Estimates, from a fitted model

Columns: ML-estimated total thermal conductivity [W/(m K)]; ML-estimated volume per atom [Å³]; ML-estimated melting temperature T_m [K]; ML-estimated Debye θ [kelvin]
orthorhombic RhSF (Pbca) 10.4 14.77 1200 319
GaGeTe$_3$ 1.04 29.8 840 181
selenium monoxide (SeO) 3.74 18.76 500 189
CuZrSi 17.6 15.62 1900 461
WZn$_3$O$_6$ 2.59 11.23 1600 388
AgCdP 1.64 19.31 1000 234
Fe1.02Te0.46Se0.54 3.43 20.2 1200 194
monoclinic CsGdTe$_2$O$_8$ (C2/c) 2.39 15.63 1400 287
Mn2O 9.9 11.64 1600 441
triclinic Cr$_4$I$_2$O$_{15}$ (P1) 1.52 14.56 650 258
LuYRb$_2$F$_8$ 1.98 16.84 1300 285
scandium(III) iodide (ScI$_3$) 1.24 38.3 1000 134
Ti$_2$LaNaS$_6$ 0.79 20.9 1300 312
Ag$_3$NbS$_{2.6}$Se$_{1.4}$ 0.75 25.8 1100 178
Y$_3$GdS$_6$ 1.59 22.8 1800 306
ZnSbSe 3.09 25.9 1100 219
Tl3NbSe4 0.347 30.1 910 118
cesium hydroselenate (CsHSeO$_4$) 1.09 17.73 620 188
GaZn$_3$As$_3$ 2.64 20.7 1200 297
Ga$_2$InLiSr$_2$S$_7$ 1.02 22.9 1300 279
B$_6$Au$_{23}$ 34.8 15.25 1000 152
Mg$_2$SrAs$_2$ 5.8 25.0 1800 346
NdSNO3 (Pnma) 2.47 13.83 1200 363
K$_2$Fe 26.9 44.9 610 131
Y$_{0.29}$Eu$_{0.71}$Pd$_3$S$_4$ 2.04 18.49 1400 261
P$_2$PtS$_6$ 8.2 21.6 840 217
chromium dinitride (CrN$_2$) 56 7.92 1900 1003
Bi$_2$Zr$_2$Sr$_2$Te$_7$Se$_2$ 0.65 31.4 1300 179
La3Sn11Pd23 9.4 18.14 1500 225
tetragonal Sr$_{0.99}$Ba$_{0.01}$Al$_4$ (I4/mmm) 27.1 22.4 1200 320
CsSnTe3S 0.51 37.6 780 137
Y0.8Ce0.2S1.85 1.34 21.7 1700 329